crystal  space group  functional  unscreened intraband plasma energy [eV]
Sc4Rh2FAg  R-3m  ML-r2SCAN  4.5
ordered Hf0.5Ti0.5N  P4/mmm, no. 123  ML-r2SCAN  7.9
ScAlGe2  P4/mmm, no. 123  ML-r2SCAN  7.8
Tm21CoTe3S14  Pmmn, no. 59  ML-r2SCAN  2.2
Al3Cu2Pb3Au4  P-1  ML-r2SCAN  5.4
Pd4Pt4Al  I4/mmm, no. 139  ML-r2SCAN  6.0
NbNiMo2  R-3m  ML-r2SCAN  5.2
Sr2FeReO6  Fm-3m, no. 225  ML-r2SCAN  2.1
Pd6SiAg  Fm-3m, no. 225  ML-r2SCAN  4.6
Hf2NbBeN  P4/mmm  ML-r2SCAN  3.4
ordered Hf1.5Zr1.5Ti4Mg  P2/m, no. 10  ML-r2SCAN  2.0
Pd5PtGa2  Immm, no. 71  ML-r2SCAN  4.6
CuAu2Fe  P4/mmm, no. 123  ML-r2SCAN  6.3
La2Rh3  Cmcm  ML-r2SCAN  2.7
Zn4Pt2CdGe  P-6m2, no. 187  ML-r2SCAN  5.7
NdMnAgSb3Au  P-6, no. 174  ML-r2SCAN+rVV10  3.1
CaAuCd2  Pnma  ML-r2SCAN  3.8
Heusler TbPd2Sn  -  ML-r2SCAN  4.5
CaCe2InCu6Pt2  P-42m  ML-r2SCAN  3.0
Ni9Sn2Ba  Ama2, no. 40  ML-r2SCAN  2.6
Y2CoPd3Si4  P-3m1, no. 164  ML-r2SCAN  3.7
Mg3Si6GePt6  Fm-3m, no. 225  ML-r2SCAN  4.0
Y4O3  C2/m, no. 12  ML-r2SCAN  2.5
Nd3Pt8Ga3  C2/m, no. 12  ML-r2SCAN  3.2